{"formula": "monoclinic ordered Hf0.5Zr3.5SnPt7O24", "sg": "C2/m, no. 12", "xc": "ML-r2SCAN+U", "ΔE_f [eV per atom]": -1.87}